Calculated results with some random noise added

Task: estimate the approximate HSE06 result for a pair made of an O interstitial and Zr at the Hf position (O$_{i}$–Zr$_{Hf}$) in o-HfO$_{2}$ [No. 29].
Answer: binding energy (positive if they attract) (Zr_Hf(0) + O_i(-2) → Zr_Hf–O_i(-2)) 0.61 eV